# Approximate values from a learned model for real and hypothetical materials

According to ML-r2SCAN meta-GGA, Al$_7$Ru$_2$Sr$_2$W in Pmma has a width of hyperbolic range of 0.000 eV.
At the ML-r²SCAN+rVV10 level, Mn$_3$SY$_4$ in I4/mmm shows a width of hyperbolic range of 0.000 eV.